| formula | space group | functional | birefringence at 589 nm |
|---|---|---|---|
| LiAs₄N₇ | Pmn2₁ | ML-r2SCAN shifted to the HSE06 gap | 0.089 |
| BaSb₂O(BO₃)₂ | P1 | ML-r2SCAN shifted to the HSE06 gap | 0.158 |
| Cs2TaCl4F2 | C2/m | ML-r2SCAN+rVV10 shifted to the HSE06 gap | 0.092 |
| Tl3BaF7 | P4/mbm | ML-r2SCAN+U shifted to the HSE06 gap | 0.0148 |
| AlVGaHO₆ | I4̄ | ML-r2SCAN shifted to the HSE06 gap | 0.058 |
| Na₂BiNpSe₄ | P2/m | an ML model of an independent-particle absorption spectrum (r2SCAN+rVV10, shifted to HSE06's gap) | 0.55 |
| ScBiTeO6 | P312 | ML-r2SCAN shifted to the HSE06 gap | 0.032 |
| Ba₃ZnTiWO₉ | P6₃mc | ML-r2SCAN shifted to the HSE06 gap | 0.0239 |
| AlFeBi₂Te₂O₄ | P1̄ | ML-r2SCAN+rVV10 shifted to the HSE06 gap | 1.06 |
| Hg₃SnO₂Br₆ | P3̄m1 | ML-r2SCAN+rVV10 shifted to the HSE06 gap | 0.110 |
| CsLi₂TaSe₄ | Ama2 | ML-r2SCAN+rVV10 shifted to the HSE06 gap | 0.042 |
| ZnReTcO8 | P-3m1 | ML-r2SCAN+U+rVV10 shifted to the HSE06 gap | 0.0102 |
| BiNiScO₆ | P4₂nm | ML-r2SCAN shifted to the HSE06 gap | 0.39 |
| LiAsCuCl6 | C2 | ML-r2SCAN+rVV10 shifted to the HSE06 gap | 0.43 |
| CuBe2F8 | P-1 | ML-r2SCAN+rVV10 shifted to the HSE06 gap | 0.55 |
| double perovskite Sr₂NiUO₆ | - | ML-r2SCAN shifted to the HSE06 gap with spin–orbit coupling | 0.0157 |
| Sr₅Al₂F₁₆ | Ccce | ML-r2SCAN+U shifted to the HSE06 gap | 0.0047 |
| KMg₂Cl₅ | Cmcm | ML-r2SCAN shifted to the HSE06 gap | 0.0108 |
| K3GdP2S8 | P-1 | ML-r2SCAN+rVV10 shifted to the HSE06 gap | 0.092 |
| Tm₂ZrO₅ | Cmcm | ML-r2SCAN shifted to the HSE06 gap | 0.046 |
| AgAuSiSe₃ | P2₁/c | ML-r2SCAN+rVV10 shifted to the HSE06 gap | 0.36 |
| Ra8SrCa3Sn4Se20 | P4 | ML-r2SCAN+rVV10 shifted to the HSE06 gap | 0.048 |
| NaLiSn₂Br₆ | R3 | ML-r2SCAN+rVV10 shifted to the HSE06 gap | 0.035 |
| NaCrSnF₆ | P312 | ML-r2SCAN+U+rVV10 shifted to the HSE06 gap | 0.0119 |
| C₂₄H₃₆F₃NO₂ | P1 | ML-r2SCAN+rVV10 shifted to the HSE06 gap | 0.086 |
| C₂H₃AgN₆S₂ | P2₁/c | ML-r2SCAN+rVV10 shifted to the HSE06 gap | 0.35 |
| K₉In₃Sn₄S₁₅ | C2/m | ML-r2SCAN+rVV10 shifted to the HSE06 gap | 0.126 |
| NaCaInBr₆ | P3̄1c | ML-r2SCAN+rVV10 shifted to the HSE06 gap | 0.0140 |
| Zr₂TaGa₂BiN₆O₆ | P1̄ | ML-r2SCAN shifted to the HSE06 gap | 0.27 |
| ScPoCl | Pmmn | ML-r2SCAN+rVV10 shifted to the HSE06 gap | 1.22 |
| LaCrO4Cl | C2/m | ML-r2SCAN shifted to the HSE06 gap | 0.174 |
| EuC₁₂N₄H₈S₂Cl₂ | P1̄ | ML-r2SCAN+rVV10 shifted to the HSE06 gap | 0.68 |